# Approximate values from a learned model for possibly hypothetical materials (not simulated directly)

Within ML-r2SCAN+U, RbFe2Cl6 (Pnma) (at 300 K) is found to have a κL,c of 0.40 W/mK.
Within ML-DFT-r2SCAN, Hg₂CoCr₃Se₈ (R-3m, No. 166) (at T = 300 K) is found to have a κL,c of 3.05 W/mK.
Ba₂SrGa₂P₄ (C2/m, No. 12) (at T = 300 K) was studied in ML-r2SCAN+rVV10, where its κL,c equals 2.00 W/mK.
Within ML-r2SCAN+U, K4Fe3TeO7 (Pmmn) (at 300 K) is found to have a κL,c of 1.86 W/mK.
palladium diphosphide (PdP₂) (C2/c, No. 15) (at T = 300 K) was studied in ML-DFT-r2SCAN, where its κL,c equals 56 W/mK.
Within ML-r2SCAN+U, magnesium cobaltite (MgCo₂O₄) (P2/c, No. 13) (at T = 300 K) is found to have a κL,c of 38 W/mK.
Within ML-r2SCAN+rVV10, Mg2HgCdTe4 (I-42m) (at 300 K) is found to have a κL,c of 1.37 W/mK.
Within ML-DFT-r2SCAN, Cs₃Li₂InSiO₆ (P-1, No. 2) (at T = 300 K) is found to have a κL,c of 0.89 W/mK.
Within ML-r2SCAN+rVV10, Zn₂SnTe₄ (I-42m, No. 121) (at T = 300 K) is found to have a κL,c of 4.6 W/mK.
Within ML-DFT-r2SCAN, PdP₂S₇ (P2₁/c, No. 14) (at T = 300 K) is found to have a κL,c of 1.88 W/mK.
ordered ZnSn₀.₅Si₀.₅P₂ (I-4, No. 82) (at T = 300 K) was studied in ML-DFT-r2SCAN, where its κL,c equals 26.3 W/mK.
Within ML-DFT-r2SCAN, HfSn(PO₄)₂ (P2₁/m, No. 11) (at T = 300 K) is found to have a κL,c of 2.10 W/mK.